ML estimates for real and hypothetical materials.

Calculations on WAuGa₂ in P6₃/mmc, no. 194 with ML-r2SCAN+rVV10 yield a Young's modulus of 139 GPa.